ML estimates for possibly hypothetical materials (not first-principles results):

Within ML-HSE06+SOC, the In0.875Ga0.125As/Si0.90625Sn0.09375 interface, pseudomorphic on Si(001) (remark: this method failed a lab check) is found to have a hole barrier from the first layer into the second of 0.4 eV.